Machine-learning estimates for known or invented materials.

CoRuP2 (P21/m) by ML-DFT-r2SCAN → elastic tensor component C11 350 GPa
Ba3GaIn3 (I4/mmm) by ML-DFT-r2SCAN → elastic tensor component C11 47 GPa
CsNb3O8 (P1) by ML-DFT-r2SCAN → elastic tensor component C11 130 GPa
CuPt4S8 (R-3) by ML-DFT-r2SCAN → elastic tensor component C11 167 GPa
C12H14Cl2Br2O8 (P-1) by ML-r2SCAN+rVV10 → elastic tensor component C11 21 GPa
ZrCoNiGa (F-43m) by ML-DFT-r2SCAN → elastic tensor component C11 231 GPa
Hf2Pt2Au (P1) by ML-DFT-r2SCAN → elastic tensor component C11 271 GPa
Mn2RhAg (R-3m) by ML-DFT-r2SCAN → elastic tensor component C11 211 GPa
SrIrPdGe (I-4m2) by ML-DFT-r2SCAN → elastic tensor component C11 158 GPa
KVBr3 (P63/mmc) by ML-r2SCAN+U+rVV10 → elastic tensor component C11 35 GPa
Mg2BaAl (Fm-3m) by ML-DFT-r2SCAN → elastic tensor component C11 49 GPa
Gd3Hf16AsO36 (P-1) by ML-DFT-r2SCAN → elastic tensor component C11 300 GPa
ScCr9Sn12F2 (P4mm) by ML-DFT-r2SCAN → elastic tensor component C11 116 GPa
Y3Ir2In (P4/mmm) by ML-DFT-r2SCAN → elastic tensor component C11 149 GPa
C13H15CuN3O5 (Pc) by ML-r2SCAN+rVV10 → elastic tensor component C11 27 GPa
La2NiAl2 (C2/m) by ML-DFT-r2SCAN → elastic tensor component C11 72 GPa
Ti2Nb3Al10Fe2Ni3 (Amm2) by ML-DFT-r2SCAN → elastic tensor component C11 270 GPa
Y2Cd2Ni3 (C2/m) by ML-r2SCAN+rVV10 → elastic tensor component C11 130 GPa
Se4Pd3Pt (Pmm2) by ML-DFT-r2SCAN → elastic tensor component C11 137 GPa
ScCo4Zn8 (I4/mmm) by ML-DFT-r2SCAN → elastic tensor component C11 243 GPa
Cs2Rh (P63/mmc) by ML-DFT-r2SCAN → elastic tensor component C11 25 GPa
Rb2Ag4Se3 (C2/m) by ML-DFT-r2SCAN → elastic tensor component C11 49 GPa
Sc4C3N (Pm-3m) by ML-DFT-r2SCAN → elastic tensor component C11 351 GPa
Si12H14N2SrO4 (C2/c) by ML-r2SCAN+rVV10 → elastic tensor component C11 43 GPa
C2H5LiO2 (R-3m) by ML-r2SCAN+U → elastic tensor component C11 35 GPa
Zr6Al13Ga3Fe6Pt6 (C222) by ML-DFT-r2SCAN → elastic tensor component C11 240 GPa
MgBe5Cd8Hg2Te16 (P42/mnm) by ML-r2SCAN+rVV10 and r2SCAN → elastic tensor component C11 65 GPa
ScHfRh2 (P4/mmm) by ML-DFT-r2SCAN → elastic tensor component C11 205 GPa
Ti5VS10 (P-1) by ML-DFT-r2SCAN → elastic tensor component C11 128 GPa
gadolinium pyrosilicate (Gd2Si2O7) (P41212) by ML-DFT-r2SCAN → elastic tensor component C11 239 GPa
HfAlIr2N3 (R-3m) by ML-DFT-r2SCAN → elastic tensor component C11 457 GPa
SrSn2P2 (R-3m) by ML-r2SCAN+rVV10 → elastic tensor component C11 115 GPa